Surrogate-model predictions for real and hypothetical materials.

When the P4₂/mnm GeO₂(100)/Fm3̄m Cs₂TeCl₆(111) interface is calculated with ML-r²SCAN+rVV10 (remark: this method failed a lab check), the work of separation is 0.2 J/m². When orthorhombic Fe₆MnPd₅ [No. 65] is calculated with ML-r2SCAN meta-GGA, the plasma frequency is 5.6 eV.